Rough figures, taken from calculations and perturbed at random

crystal, symmetry, case, functional, remark, result
HfO2, Pca21, Al on Hf's site next to Zr on Hf's site, approximate HSE06, the host may rearrange around Al_Hf–Zr_Hf(+2), transition level above valence band (+2/+1) 0.55 eV
diamond cubic Si, Fd-3m, H_i defect immediately neighbouring the H interstitial, approximate HSE06, -, binding energy (positive if they attract) (between neutral defects) 2.13 eV
MgO, Fm-3m, Ga replacing a Mg atom paired with a N atom occupying an O site, approximate HSE06, Ga_Mg–N_O(+4) may not be converged, transition level above valence band (+4/+2) 0.48 eV
HfZrO4, Pc, "Sr on the Hf sublattice next to substitutional Y on the Hf site, an ordered alloy", approximate HSE06, the host may rearrange around Sr_Hf(+1), association energy for Sr_Hf(+1) + Y_Hf(-1) → Sr_Hf–Y_Hf(0) 0.29 eV
4H-SiC, -, P on C's site next to interstitial C, approximate HSE06, P_C–C_i(0) is lower with its parts further apart, position of the 0/-1 level above the VBM 2.57 eV
α-Al2O3, R-3c, one Cl atom in place of a host O atom with a vacancy on the O sublattice as its nearest neighbour, approximate HSE06, -, thermodynamic charge transition level (+3/+2) from the valence band 3.26 eV
wurtzite AlN, -, Zn substituting for Al directly beside a single Zr atom replacing Al, approximate HSE06, at or just beyond a band edge in HSE06, ε(-1/-2) − E_V 5.69 eV
beta-Ga2O3, C2/m, Al atom occupying a Ga site paired with N substituting for O, approximate HSE06, Al_Ga–N_O(+4) has rearranged away from the named sites; Al_Ga–N_O(+3) has rearranged away from the named sites; the host may rearrange around Al_Ga–N_O(+4), thermodynamic charge transition level (+4/+3) from the valence band 0.76 eV